Values estimated by a neural network for materials that may not exist.

compound & space group & functional & E_form [eV/atom] \\
\hline
Al1 Ba3 Cl1 O8 Zr2 & P4mm, No. 99 & ML-HSE06 hybrid DFT & -3.24 \\